Values estimated by a neural network for materials that may not exist (not simulated directly)

ML-HSE06+D3 run on Si3S5F2 [P21] finished: estimated E_gap = 4.56 eV
ML-r2SCAN with HSE06's shift run on aluminum silicon oxide glass (Si/(Al+Si) = 0.42) (remark: a learned potential made the glass; this method failed a lab check) finished: estimated Tauc-plot optical bandgap = 6.15 eV
ML-r2SCAN+rVV10 run on P-3m1 Pr2O2S(01-11)/Cmcm BaZnOS(010) (remark: this method failed a lab check) finished: work of separation per unit area = 0.58 J m⁻²
ML-r2SCAN, quasi-harmonic to first order run on Sc6Mn16Ga7 [Fm-3m] finished: r2SCAN-calculated average linear thermal expansivity at T = 300 K = 13.4 ppm/°C